These calculated values have been blurred a little, so none is exact

| Formula | System | Theory | Remark | Fixed-charge binding energy (q = +1) [eV] |
|---|---|---|---|---|
| monoclinic HfO2 | V_Hf-Li_i pair | approximate HSE06 | the host may rearrange around v_Hf–Li_i(+1); the host may rearrange around v_Hf(0) | 2.24 |